- strontium aluminate (SrAl2O4) (P4/nbm): ML-r2SCAN+rVV10 Poisson's ratio 0.283
- ordered Ba0.2Ca0.8Te (I4/mmm): ML-r2SCAN+rVV10 Poisson's ratio 0.245